ML-hybrid DFT (HSE06) predicts that CdCs3I5 [Pnma] has a predicted band-gap energy of 3.90 eV. ML-hybrid DFT (HSE06) gives F7Rb3Rh [P1] a predicted band-gap energy of 2.28 eV. ML-hybrid DFT (HSE06) predicts that Hg6O5Te [C2/m] has a predicted band-gap energy of 0.59 eV. ML-HSEsol predicts that CsF6InNaRb [P-1] has a predicted band-gap energy of 7.59 eV. ML-hybrid DFT (HSE06) predicts that AlLiS [Pmn21] has a predicted band-gap energy of 0.45 eV. ML-hybrid DFT (HSE06) gives H8N4Th5 [Amm2] a predicted band-gap energy of 1.92 eV. ML-hybrid DFT (HSE06) gives Ru3ReP4 [Pm] a predicted band-gap energy of 0.00 eV. ML-DD-RSH-CAM with spin-orbit coupling gives Ge3Ir4Sb6Se3 [R-3] a predicted band-gap energy of 0.83 eV. ML-hybrid DFT (HSE06) predicts that As20CCo16Ge3 [C2/m] has a predicted band-gap energy of 0.00 eV. ML-DD-RSH-CAM with spin-orbit coupling predicts that CsSbTeO6 [P312] has a predicted band-gap energy of 6.96 eV. ML-hybrid DFT (HSE06) gives Tl2Mg2PtCr2I2 [C2/m] a predicted band-gap energy of 0.00 eV. ML-hybrid DFT (HSE06) predicts that Ag2CsNaO2 [P-4c2] has a predicted band-gap energy of 2.78 eV.